Surrogate-model predictions

Within estimated r2SCAN+rVV10, Nb$_3$Au (100) deposited on AlInN$_2$ (110) [wurtzite (10-10)] (remark: this method failed a lab check: work of separation) is found to have a work of separation of 3.31 J/m².
Within estimated r2SCAN+rVV10, ZrSi (001) deposited on CeO$_2$ (111) (remark: this method failed a lab check: work of separation) is found to have a work of separation of 2.07 J/m².
SrCuAs (10$\bar{1}$0) deposited on Cu$_2$ZnGeTe$_4$ (001) was studied in estimated r2SCAN+rVV10, where its work of separation equals 1.35 J/m².
Rh (100) deposited on Ag (111) was studied in estimated r2SCAN+rVV10, where its work of separation equals 3.18 J/m².
SrCl$_2$ (110) deposited on Sr$_3$GeO (100) was studied in estimated r2SCAN+rVV10, where its work of separation equals 0.75 J/m².
Within estimated r2SCAN+rVV10, Bi$_2$TeO$_6$ (010) deposited on Cu$_3$VS$_4$ (100) is found to have a work of separation of 0.79 J/m².
Within estimated r2SCAN+rVV10, Fm-3m Co2FeSi(111) on P6322 Ni3N(0001) is found to have a work of separation of 4.62 J/m².
Within estimated r2SCAN+rVV10, Ti$_2$GaN (0001) deposited on YbPd (111) is found to have a work of separation of 3.5 J/m².
WSi$_2$ (101) deposited on Ti$_3$AlC (110) was studied in estimated r2SCAN+rVV10, where its work of separation equals 5.08 J/m².
Within estimated r2SCAN+rVV10, Cmcm ZrGe2(021) on P63/mmc PdTe(10-10) is found to have a work of separation of 1.35 J/m².
Co(0001) on N-ended Ta2N(−12−11) (ε-Fe2N structure) was studied in estimated r2SCAN+rVV10 (remark: this method has passed no lab check, and failed one on pairs that react), where its work of separation equals 3.78 J/m².
Within estimated r2SCAN+rVV10, InSe (0001) (P6$_3$/mmc) deposited on CaSO$_4$ (001) is found to have a work of separation of 0.22 J/m².
Within estimated r2SCAN+rVV10, P2/c LuTaO4(010) on P41212 TeO2(110) is found to have a work of separation of 0.65 J/m².
HfMo$_2$ (111) deposited on ZrB$_2$ (0001) was studied in estimated r2SCAN+rVV10, where its work of separation equals 7.8 J/m².
Within estimated r2SCAN+rVV10, ZnSb (100) deposited on LiF (100) is found to have a work of separation of 0.13 J/m².
Within estimated r2SCAN+rVV10, ScPt (110) deposited on Mg$_2$Si (110) (remark: this method failed a lab check: work of separation) is found to have a work of separation of 2.34 J/m².
ilmenite-type CaSnO$_3$ (10$\bar{1}$4) deposited on Pb$_2$ZrTiO$_6$ (110) [perovskite (100)] was studied in estimated r2SCAN+rVV10, where its work of separation equals 1.59 J/m².
Within estimated r2SCAN+rVV10, a thallium hexachloroplatinate (100) (Fm-3m)/gadolinium niobate (110) (C2/c) junction is found to have a work of separation of 0.41 J/m².
Within estimated r2SCAN+rVV10, TbVO$_4$ (100) deposited on AgAlTe$_2$ (101) is found to have a work of separation of 0.57 J/m².
VB (010) deposited on hexagonal La (0001) was studied in estimated r2SCAN+rVV10, where its work of separation equals 2.96 J/m².
Nb$_3$B$_4$ (001) deposited on ZrSi (111) was studied in estimated r2SCAN+rVV10, where its work of separation equals 3.71 J/m².
Within estimated r2SCAN+rVV10, W$_2$C (010) deposited on CuInSe$_2$ (101) (remark: this method failed a lab check: work of separation) is found to have a work of separation of 2.45 J/m².
Within estimated r2SCAN+rVV10, CoAl$_2$O$_4$ (110) deposited on trigonal Si$_3$N$_4$ (10$\bar{1}$0) is found to have a work of separation of 3.4 J/m².
Within estimated r2SCAN+rVV10, Li (100) deposited on HoS (100) is found to have a work of separation of 0.96 J/m².